Surrogate-model predictions for materials that may not exist (not simulated directly).

[ML-r²SCAN+rVV10 shifted to the HSE06 gap] Ge1 K1 Sc1 Se3 in P2_1/m: refractive index at 589 nm = 3.29
[ML-DFT-r2SCAN] Al1 Ba2 O6 Ru1 in Fm-3m, calculated at 300 K: median velocity of the phonons responsible for heat conduction = 3.54 km s⁻¹
[ML-DFT-r2SCAN] Ac1 Rh1 Si3 in R-3m: Drude plasma energy (maximum over directions) = 4.06 eV
[ML-DFT-r2SCAN] As1 Ba1 Pd2 Sb1 in I4/mmm: Poisson's ratio = 0.305